Estimated by a model fitted to DFT

{"compound": "Ge", "space_group": "Fd-3m", "system": "Br migration by the interstitial mechanism, diamond-cubic, charge -1", "method": "estimated DFT (r2SCAN)", "migration barrier [eV]": 1.18}
{"compound": "InP", "system": "Cu_i diffusion, 2+ charge state", "method": "ML-predicted hybrid DFT (HSE06)", "migration barrier [eV]": 0.86}
{"compound": "4H-SiC", "space_group": "P6_3mc", "system": "diffusion of Si-site vanadium via Si vacancies, neutral charge state", "method": "ML-predicted DFT (r2SCAN)", "migration barrier [eV]": 4.89}
{"compound": "bixbyite Y2O3", "space_group": "Ia-3", "system": "Sr_i diffusion, 2+ charge state", "method": "ML-hybrid DFT (HSE06)", "migration barrier [eV]": 1.73}
{"compound": "W", "system": "diffusion of W-site Lu via W vacancies", "method": "ML-estimated DFT (r2SCAN)", "migration barrier [eV]": 2.08}
{"compound": "θ-Al2O3", "space_group": "C2/m", "system": "diffusion of Al-site Mn via Al vacancies, 4- charge state", "method": "surrogate hybrid DFT (HSE06)", "migration barrier [eV]": 2.46}
{"compound": "Si2N2O", "space_group": "Cmc21", "system": "Sn migration by the interstitial mechanism, orthorhombic, charge 0", "method": "ML-DFT (r2SCAN)", "migration barrier [eV]": 0.89}
{"compound": "diamond-cubic C", "space_group": "Fd-3m", "system": "diffusion of C-site Bi via C vacancies, neutral charge state", "method": "ML-hybrid DFT (HSE06)", "migration barrier [eV]": 10.87}
{"compound": "bixbyite Sc2O3", "space_group": "Ia-3", "system": "Sn_i diffusion, neutral charge state", "method": "surrogate DFT (r2SCAN)", "migration barrier [eV]": 1.26}
{"compound": "BAs", "space_group": "F-43m", "system": "vanadium migration by the interstitial mechanism, zinc-blende, charge +2", "method": "ML-estimated DFT (r2SCAN)", "migration barrier [eV]": 2.73}
{"compound": "bixbyite In2O3", "space_group": "Ia-3", "system": "C_i diffusion, 4+ charge state", "method": "ML-estimated DFT (r2SCAN)", "migration barrier [eV]": 1.74}
{"compound": "Ru", "space_group": "P63/mmc", "system": "W migration by the vacancy mechanism, hcp, on Ru's site, paired with a vacancy of Ru", "method": "ML-DFT (r2SCAN)", "migration barrier [eV]": 2.49}
{"compound": "tetragonal ZrO2", "space_group": "P4_2/nmc", "system": "Ta_i diffusion, 4+ charge state", "method": "surrogate hybrid DFT (HSE06)", "migration barrier [eV]": 2.53}
{"compound": "hexagonal BN", "space_group": "P6_3/mmc", "system": "K_i diffusion, 1+ charge state", "method": "estimated DFT (r2SCAN)", "migration barrier [eV]": 0.31}
{"compound": "BeO", "space_group": "P63mc", "system": "N migration by the interstitial mechanism, wurtzite, charge +3", "method": "ML-DFT (r2SCAN)", "migration barrier [eV]": 2.31}
{"compound": "GaP", "system": "Lu_i diffusion, 3+ charge state", "method": "ML-estimated DFT (r2SCAN)", "migration barrier [eV]": 1.53}
{"compound": "NiSi", "space_group": "Pnma", "system": "Ge migration by the vacancy mechanism, orthorhombic, on Ni's site, paired with a vacancy of Ni", "method": "ML-predicted DFT (r2SCAN)", "migration barrier [eV]": 2.38}
{"compound": "Si", "system": "diffusion of Si-site Re via Si vacancies, neutral charge state", "method": "ML-predicted DFT (r2SCAN)", "migration barrier [eV]": 1.96}
{"compound": "α-quartz SiO2", "space_group": "P3_221", "system": "Y_i diffusion, 1+ charge state", "method": "ML-predicted DFT (r2SCAN)", "migration barrier [eV]": 0.51}
{"compound": "CdTe", "system": "Br_i diffusion, 1+ charge state", "method": "estimated DFT (r2SCAN)", "migration barrier [eV]": 0.59}
{"compound": "GaAs", "system": "Nb_i diffusion, 1+ charge state", "method": "estimated DFT (r2SCAN)", "migration barrier [eV]": 1.41}
{"compound": "tetragonal SnO", "space_group": "P4/nmm", "system": "Ta_i diffusion, 3+ charge state", "method": "estimated DFT (r2SCAN)", "migration barrier [eV]": 1.19}
{"compound": "rhombohedral YOF", "space_group": "R-3m", "system": "W_i diffusion, 1+ charge state", "method": "ML-hybrid DFT (HSE06)", "migration barrier [eV]": 1.91}
{"compound": "monoclinic HfO2", "space_group": "P2_1/c", "system": "C_i diffusion, neutral charge state", "method": "estimated DFT (r2SCAN)", "migration barrier [eV]": 2.06}
{"compound": "GaSb", "space_group": "F-43m", "system": "S migration by the interstitial mechanism, zinc-blende, charge -2", "method": "surrogate DFT (r2SCAN)", "migration barrier [eV]": 1.16}
{"compound": "rhombohedral LaAlO3", "space_group": "R-3c", "system": "Br_i diffusion, 1+ charge state", "method": "surrogate DFT (r2SCAN)", "migration barrier [eV]": 1.5}
{"compound": "ZnO", "space_group": "P63mc", "system": "I migration by the interstitial mechanism, wurtzite, charge +1", "method": "surrogate hybrid DFT (HSE06)", "migration barrier [eV]": 0.77}
{"compound": "fluorite-type NiSi2", "space_group": "Fm-3m", "system": "diffusion of Si-site Pt via Si vacancies", "method": "estimated DFT (r2SCAN)", "migration barrier [eV]": 2.02}
{"compound": "HfZrO4", "space_group": "Pc", "system": "S migration by the interstitial mechanism, ordered ferroelectric, charge 0", "method": "ML-hybrid DFT (HSE06)", "migration barrier [eV]": 0.94}
{"compound": "tetragonal SrTiO3", "space_group": "I4/mcm", "system": "Se_i diffusion, 2+ charge state", "method": "estimated hybrid DFT (HSE06)", "migration barrier [eV]": 1.23}
{"compound": "AlAs", "system": "diffusion of Al-site Ni via Al vacancies, 2- charge state", "method": "estimated DFT (r2SCAN)", "migration barrier [eV]": 1.99}
{"compound": "β-Ga2O3", "space_group": "C2/m", "system": "Pd_i diffusion, neutral charge state", "method": "estimated hybrid DFT (HSE06)", "migration barrier [eV]": 0.39}